Estimated by a model fitted to DFT

compound, space group, system, functional, remark, transition level (1−/3−) above E_v [eV]
polar orthorhombic HfO2, "Pca2_1, #29", Sr(Hf)-Al(Hf) complex, estimated HSE, shallow levels aren't counted, 1.87